These calculated values have been blurred a little, so none is exact

formula; space group; case; theory; remark; result
baddeleyite (ZrO2); -; Hf substitutional on Zr paired with a Mg substitutional on Zr; approximate HSE06; -; pairing energy (Hf_Zr^{0} + Mg_Zr^{2-} ⇌ (Hf_Zr-Mg_Zr)^{2-}, positive if bound) 0.06 eV
HfZrO4; Pc, No. 7; Sr substitutional on Hf paired with a W substitutional on Hf, ordered alloy phase; approximate HSE06; -; (3-/2-) CTL above the VBM 4.95 eV
baddeleyite-type HfO2; -; F substitutional on O paired with a Si substitutional on Hf; approximate HSE06; -; (0/+) CTL above the VBM 4.87 eV
Ge; -; substitutional C paired with substitutional P; approximate HSE06; -; (-/0) CTL above the VBM 0.56 eV
hexagonal La2O3; P-3m1; Si on La's site next to Zr on La's site; approximate HSE06; the host may rearrange around Si_La–Zr_La(0); (0/2+) CTL below the CBM 0.77 eV
cubic BAs; F-43m, No. 216; C substitutional on As paired with interstitial H; approximate HSE06; -; pairing energy (neutral defects, positive if bound) 2.67 eV
wurtzite GaN; P63mc; P on N's site next to interstitial Be; approximate HSE06; the host may rearrange around P_N–Be_i(0); pairing energy (neutral defects, positive if bound) -0.03 eV
ZnO; -; Cl substitutional on O paired with an In substitutional on Zn; approximate HSE06; -; pairing energy (neutral defects, positive if bound) -1.02 eV
diamond cubic Si; Fd-3m; vacancy of Si next to interstitial Li; approximate HSE06; -; pairing energy (v_Si^{0} + Li_i^{+} ⇌ (v_Si-Li_i)^{+}, positive if bound) 0.82 eV
SiC; F-43m, No. 216; N_i migration, 3C, q=+1, unpaired electrons: 2; approximate r²SCAN; "If the spin changes on the way, to 0 unpaired electrons, the barrier in r2SCAN could be as low as 1.42 eV; If the spin changes on the way, to 0 unpaired electrons, the barrier in HSE06 could be as low as 1.19 eV"; E_m (3D) 2.79 eV
alpha-quartz SiO2; P3221; Ga on Si's site next to Mg on Si's site; approximate HSE06; Ga_Si–Mg_Si(-3) may not be converged; (3-/2-) CTL above the VBM 5.12 eV
monoclinic Ga2O3; -; C substitutional on O; approximate HSE06; -; (2-/-) CTL above the VBM 3.87 eV
zinc-blende GaAs; F-43m; Ga on As's site next to Mg on Ga's site; approximate HSE06; -; pairing energy (Ga_As^{0} + Mg_Ga^{-} ⇌ (Ga_As-Mg_Ga)^{-}, positive if bound) 1.05 eV
alpha-quartz GeO2; -; Hf substitutional on Ge paired with a N substitutional on O; approximate HSE06; the host may rearrange around Hf_Ge–N_O(+2); (+/2+) CTL above the VBM 1.52 eV
sapphire (Al2O3); -; F substitutional on O paired with an O vacancy defect; approximate HSE06; -; (2+/3+) CTL above the VBM 2.91 eV